Surrogate-model predictions

| compound | space group | system | method | result |
|---|---|---|---|---|
| 4H-SiC | P6_3mc | vanadium at the Si position neighboring Be at the C position | ML-estimated HSE | binding energy (positive if they attract) (Be_C(-1) + vanadium_Si(+1) → Be_C–vanadium_Si(0)) 1.61 eV |
| monoclinic HfO2 | P21/c | Fe on Hf's site next to Lu on Hf's site | surrogate HSE | binding energy (positive if they attract) (Fe_Hf(+1) + Lu_Hf(+1) → Fe_Hf–Lu_Hf(+2)) 0.23 eV |